Machine-learning estimates for materials that may not exist (not calculations):

With ML-DFT-r2SCAN, we obtain for Hf7Sc8TaCu16Ge16 (P3m1) a ħω_p of 1.93 eV.